Estimated by a model fitted to DFT

Q: What does ML-r2SCAN+rVV10 give for Fm-3m Cu(111) deposited on R-3m Bi3Se4(0001)?
A: The ideal work of separation (W_sep) is 0.99 J m⁻².

Task: estimate the ML-r2SCAN+rVV10 result for K(110) on top of NbC(110) (remark: this method has passed no lab check, and failed one on pairs that react).
Answer: separation work 1.15 J m⁻²

Q: What does ML-r2SCAN+rVV10 give for Fd-3m LaPt2(110) deposited on Fm-3m HoS(100)?
A: The ideal work of separation (W_sep) is 1.96 J m⁻².

Q: What does ML-r2SCAN+rVV10 give for Pnma ZrGe(010) on Fm-3m Rb2TeCl6(100) (remark: this method failed a lab check: work of separation)?
A: The ideal work of separation (W_sep) is 0.83 J m⁻².

Q: What does ML-r2SCAN+rVV10 give for Pm-3m LaZn(110) deposited on Pna2_1 ZnSiN2(010) (remark: this method failed a lab check: work of separation)?
A: The ideal work of separation (W_sep) is 2.26 J m⁻².

Task: estimate the ML-r2SCAN+rVV10 result for Pm-3m BaMoO3(111) deposited on Imm2 Cu2SnTe3(121).
Answer: ideal work of separation (W_sep) 1.93 J m⁻²

Task: estimate the ML-r2SCAN+rVV10 result for I4_1md NbP(103) deposited on R-3m LaCuO2(11-20) (remark: this method failed a lab check: work of separation).
Answer: ideal work of separation (W_sep) 0.9 J m⁻²

Task: estimate the ML-r2SCAN+rVV10 result for I41/amd Sn(100) on Pm-3m MgAu(110).
Answer: ideal work of separation (W_sep) 1.3 J m⁻²

Q: What does ML-r2SCAN+rVV10 give for I4/mcm TiSb2(110) deposited on P6_3/mmc Ti(0001)?
A: The ideal work of separation (W_sep) is 3 J m⁻².

Task: estimate the ML-r2SCAN+rVV10 result for Fd-3m Ge(110) deposited on R-3m NaInSe2(10-14).
Answer: ideal work of separation (W_sep) 0.67 J m⁻²

Task: estimate the ML-r2SCAN+rVV10 result for I41/amd Sn(110) on R32 Ni3S2(10-11).
Answer: ideal work of separation (W_sep) 1.42 J m⁻²

Task: estimate the ML-r2SCAN+rVV10 result for Pm-3m MgPd(111) deposited on P4/mmm PdHg(110).
Answer: ideal work of separation (W_sep) 2.41 J m⁻²